At the ML-r2SCAN with HSE06 band edges level, a nitrogen atom occupying a sulfur lattice site in Zn$_{2}$SnS$_{4}$ (space group Pbam, orthorhombic) (remark: further charges may be stable) shows a charge-state transition level (0/1-) referenced to the VBM of 0.54 eV.
According to ML-HSE06 + spin-orbit coupling, a ZnTe$_{0.3125}$S$_{0.6875}$/GaAs heterostructure (substrate: Ge(110)) (remark: this method failed a lab check) has an electron barrier from ZnS$_{0.6875}$Te$_{0.3125}$ into GaAs of -0.07 eV.
At the ML-HSE06 level, Ti7ZnCoN7 (space group P-3m1) shows a predicted bandgap of 0.00 eV.
According to ML-r2SCAN with HSE06's shift, hafnium aluminum oxynitride glass (Hf$_{0.77}$Al$_{0.23}$O$_{1.105}$N$_{0.52}$) (remark: a learned potential made the glass; this method failed a lab check) has a predicted Tauc gap of 3.75 eV.
At the ML-r2SCAN+rVV10 level, BaScIn$_{12}$ (space group Pbam, orthorhombic) shows a bulk elastic modulus of 46.1 GPa.
According to ML-r2SCAN, KN$_{3}$ (space group I4/mcm, tetragonal) has a mean κ$_{lat}$ at 300 K with no phonon–isotope scattering (r2SCAN phonon BTE) of 1.63 W/(m·K).
According to ML-HSE06 + spin-orbit coupling, an AlP$_{0.0625}$As$_{0.9375}$/Ge heterostructure (substrate: GaP$_{0.875}$Sb$_{0.125}$(001)) (remark: this method failed a lab check) has an electron barrier from AlAs$_{0.9375}$P$_{0.0625}$ into Ge of 0.26 eV.
At the ML-r2SCAN level, Mn and Te on each other's sites in BaMn2OTe2 (space group Imm2) (charge: 0) shows a site-exchange energy for two neighboring atoms of 5.64 eV.
At the ML-r2SCAN level, the (131) surface of Zr4SiC2 (space group Cmcm) shows a surface energy of 2.03 J/m^2.
According to ML-r2SCAN, BaSrGdSbO$_{6}$ (space group R3, rhombohedral) (remark: without LO-TO splitting) has a highest optical phonon frequency at Γ of 734 cm⁻¹.
At the ML-r2SCAN level, KMnCr$_{4}$S$_{8}$ (space group F$\bar{4}$3m, cubic) shows a modulus of rigidity of 23.7 GPa.
According to ML-r2SCAN+rVV10, Rh$_{2}$O$_{3}$(100) on top of Cu$_{2}$SiS$_{3}$(010) (remark: this method failed a lab check) has an interface separation energy of 1.82 J/m^2.
At the ML-r2SCAN+rVV10 with HSE06 band edges level, In(101) bonded to GeO$_{2}$(110) (rutile structure) shows an n-type Schottky barrier height of 0.42 eV.
According to ML-HSE06, Rb$_{2}$FeAs$_{2}$O$_{7}$ (space group Cc, monoclinic) has a predicted bandgap of 2.85 eV.
At the ML-HSE06 level, K$_{7}$Sm$_{7}$MgCd$_{7}$Se$_{22}$ (space group Cmcm, orthorhombic) shows an ion-clamped dielectric constant of 5.39.
At the ML-r2SCAN with HSE06's shift level, Sn$_{0.41}$Zr$_{0.38}$Al$_{0.21}$O$_{1.9}$ glass (remark: a learned potential made the glass; this method failed a lab check) shows a predicted Tauc gap of 3.96 eV.